Ag6Ru [I4/mmm] by ML-DFT-r2SCAN => absorption of a small sphere in water (400 to 700 nm) 19.0 μm²/μm³
O2PdSY4 [#10] by ML-r2SCAN+rVV10 => absorption of a small sphere in water (400 to 700 nm) 30.4 μm²/μm³